Machine-learning estimates, not calculations

| formula | space group | system | theory | remark | result |
|---|---|---|---|---|---|
| β-Ga2O3 | - | In atom occupying a Ga site next to Zn in place of one Ga atom | surrogate HSE06 | - | fixed-charge binding energy (q = -1) 0.02 eV |
| zinc-blende SiGe | F-43m | I_Ge-O_i pair, an ordered alloy | ML-HSE06 | shallow levels aren't counted | +1/0 level, VBM-referenced 1.02 eV |
| rutile TiO2 | - | complex of Na on the Ti site and a C_i interstitial | ML-predicted HSE06 | - | binding energy (positive if they attract) (Na_Ti(-3) + C_i(+4) → Na_Ti–C_i(+1)) 1.17 eV |
| Hf0.5Zr0.5O2 in hafnia's polar orthorhombic form, with Hf and Zr in alternate (001) planes | - | F_i-Li_i pair | ML-HSE06 | shallow levels aren't counted | position of the +1/0 level above the VBM 1.01 eV |
| wurtzite ZnO | - | complex of Zr at a Zn site and a Mn interstitial | surrogate HSE06 | - | complex binding energy for total charge +3 -0.93 eV |
| wurtzite AlN | - | complex of arsenic at a nitrogen site and tellurium in place of one nitrogen atom | estimated HSE06 | - | complex binding energy for total charge +2 0.1 eV |
| Ge | Fd-3m | Nb migration by the interstitial mechanism, diamond-cubic, charge +2 | ML-r2SCAN | - | rate-limiting migration barrier 1.52 eV |
| cubic BN | - | nearest-neighbor pair of a Fe atom at an interstitial site and a Ga_B substitution | ML-predicted HSE06 | shallow levels aren't counted | +1/0 charge-state transition energy above the VBM 3.8 eV |
| AlAs | - | B interstitial with charge 0, zinc-blende | ML-predicted r2SCAN | - | kinetic barrier to long-range diffusion 0.8 eV |
| hexagonal GaN | - | Be atom at an interstitial site next to an extra, interstitial H atom | estimated HSE06 | - | binding energy at E_F = the valence band's top -0.73 eV |
| β-Si3N4 | - | Br substituting for N paired with Sn substituting for Si | ML-HSE06 | - | binding energy associated with Br_N(+2) + Sn_Si(0) → Br_N–Sn_Si(+2) 0.06 eV |
| hexagonal La2O3 | - | Ba at a La site next to C in place of one O atom | ML-HSE06 | shallow levels aren't counted | E(+5/+3) − E_VBM 2.66 eV |
| α-quartz SiO2 | - | complex of an iron atom occupying a silicon site and interstitial oxygen | estimated HSE06 | - | binding energy (positive if they attract) (Fe_Si(-1) + O_i(-2) → Fe_Si–O_i(-3)) -1.23 eV |
| WS2 | P63/mmc | F interstitial [+1], bulk 2H | ML-estimated HSE06 | - | migration enthalpy 1.74 eV |
| zinc-blende CdTe | - | diffusing Pd interstitials with charge 0 | ML-r2SCAN | - | hopping barrier for long-range diffusion 0.4 eV |
| GaP | F-43m | vanadium migration by the interstitial mechanism, zinc-blende, charge +3 | estimated r2SCAN | - | migration barrier 1.45 eV |
| zinc-blende GaSb | - | Li_Ga-Mo_Ga pair | ML-estimated HSE06 | - | charge-conserving binding energy for Li_Ga(-2) + Mo_Ga(0) → Li_Ga–Mo_Ga(-2) 0.06 eV |
| diamond cubic Si | - | interstitial Cu next to interstitial Ni | surrogate HSE06 | - | binding energy, neutral complex from neutral partners 0.18 eV |
| tetragonal rutile SnO2 | - | one Ti atom in place of a host Sn atom adjacent to the As-on-Sn substitution | surrogate HSE06 | - | defect-pair binding energy for As_Sn(-1) + Ti_Sn(0) → As_Sn–Ti_Sn(-1) 0.23 eV |
| In0.5Ga0.5As, with In and Ga in alternate (001) planes (the real alloy is mostly random) | - | nearest-neighbor pair of interstitial N and a La_Ga substitution | surrogate HSE06 | - | binding energy (positive if they attract) (between neutral defects) 0.26 eV |
| bixbyite In2O3 | - | substitutional Fe on the In sublattice paired with a Sc atom occupying an In site | ML-estimated HSE06 | - | energy released by the reaction Fe_In(0) + Sc_In(0) → Fe_In–Sc_In(0) 0.04 eV |
| ZrO2 | - | Co_i^0, monoclinic | ML-estimated r2SCAN | - | energy barrier for diffusion (excluding formation) 1.89 eV |
| monoclinic HfO2 | P21/c | single P atom replacing Hf next to the La_Hf substitutional defect | ML-predicted HSE06 | - | binding energy (attraction positive) for La_Hf(-1) + P_Hf(+1) → La_Hf–P_Hf(0) 0.92 eV |
| fluorite CeO2 | - | Ge occupying one Ce site in the first coordination shell of interstitial Na | estimated HSE06 | - | stabilization energy of the pair in Ge_Ce(0) + Na_i(+1) → Ge_Ce–Na_i(+1) 0.54 eV |
| C | - | O interstitial carrying total charge -2, diamond-cubic | ML-predicted HSE06 | - | migration energy 2.92 eV |
| SiC | - | vacancy-mediated N_Si (V_Si partner) carrying total charge -1, 3C | ML-predicted HSE06 | - | kinetic barrier to long-range diffusion 5.82 eV |
| InGaZnO4 | P2/m | Ge replacing a Zn atom next to Re in place of one Ga atom, an ordered alloy | surrogate HSE06 | shallow levels aren't counted | ε(+4/+3) referenced to the valence band edge 1.72 eV |
| rock-salt MgO | - | Fe interstitial [+3] | ML-predicted HSE06 | - | hopping barrier for long-range diffusion 0.94 eV |
| ZnTe | - | interstitially diffusing C in charge state +2, zinc-blende | ML-estimated HSE06 | - | migration barrier 0.86 eV |
| α-CaF2 | - | substitutional In on the Ca site next to Zr on the Ca sublattice | ML-predicted HSE06 | - | binding energy with pair and constituents neutral 1.16 eV |
| alpha-Al2O3 | R-3c | C replacing an O atom beside As at an O site | ML-predicted HSE06 | shallow levels aren't counted | depth of the +7/+5 level below the CBM 7.94 eV |
| zinc-blende GaAs | - | nearest-neighbour configuration of substitutional Li on the Ga site and the Ni_Ga substitutional defect | estimated HSE06 | shallow levels aren't counted | transition level above valence band (-1/-2) 0.4 eV |